S$_{5}$SiSr$_{2}$Zn(3 3 $\bar{1}$) slab in #9, from the bulk band edges / ML-DFT-r2SCAN / ionization energy 5.86 eV
In$_{2}$SnTe(1 1 0) slab in #122, from the bulk band edges / ML-r2SCAN+rVV10 / ionization energy 4.65 eV
P$_{3}$Sr$_{3}$Y(1 0 0) slab in #198, from the bulk band edges / ML-DFT-HSE06 / ionization energy 3.71 eV
AlCuHO$_{5}$Si(0 0 1) slab in #14, from the bulk band edges / ML-DFT-HSE06 / ionization energy 8.30 eV
GeO$_{4}$Zr(1 0 1) slab in #141, from the bulk band edges / ML-DFT-HSE06 / ionization energy 7.39 eV
AsCdK$_{4}$P(0 0 1) slab in #8, from the bulk band edges / ML-r2SCAN+rVV10 / ionization energy 2.27 eV
PdAlCr4S8 in I-4m2, (001) surface, from the bulk band edges / ML-DFT-r2SCAN / ionization energy 5.52 eV
Ga$_{2}$HfN$_{5}$Ta(0 1 1) slab in #26, from the bulk band edges / ML-DFT-r2SCAN / ionization energy 5.36 eV
Rb4SnGeTe6 in P1, (100) surface, from the bulk band edges / ML-r2SCAN+rVV10 / ionization energy 4.46 eV
As$_{3}$Be$_{2}$PSi$_{2}$(2 2 1) slab in #5, from the bulk band edges / ML-DFT-HSE06 / ionization energy 5.68 eV
CuMgNpO4 in Cmcm, (010) surface, from the bulk band edges / ML-DFT-r2SCAN / ionization energy 5.33 eV
InN$_{5}$Si$_{3}$(0 0 1) slab in #19, from the bulk band edges / ML-DFT-r2SCAN / ionization energy 6.13 eV